Estimates, from a fitted model

H12 I2 O13 is described by an ML-estimated melting point of 426 kelvins.
the potassium palladium boride K<sub>2</sub>PdB<sub>2</sub> is described by an ML-estimated direct band-gap energy of 0.08 electron volts.
the barium strontium tin oxide Ba<sub>0.2</sub>Sr<sub>0.8</sub>SnO<sub>3</sub> is described by an ML-estimated thermal conductivity λ of 3.0 W/(m K).
Cs3BH6 is described by an ML-estimated formation enthalpy of -0.38 eV/atom.
Br4 Cs2 Pd1 is described by an ML-estimated bandgap of 2.44 eV.
Ag2 Ba1 Se4 Si1 is described by an ML-estimated bandgap of 1.95 eV.
CsMgAsS3 is described by an ML-estimated bandgap of 3.10 eV.
the barium molybdenum selenide BaMoSe<sub>4</sub> (C2/m, monoclinic) is described by an ML-estimated refractive index of 2.88.
Ge1 S4 Sr2 is described by an ML-estimated static dielectric constant of 11.
S6TaTl2Zr2 is described by an ML-estimated hardness of 230 HV.
Co3 O2 S2 Sr2 (I4/mmm, tetragonal) is described by an ML-estimated average atomic volume of 16.0 Å³ per atom.
Cl4 H2 O2 Rb2 S1 is described by an ML-estimated melting point of 411 kelvins.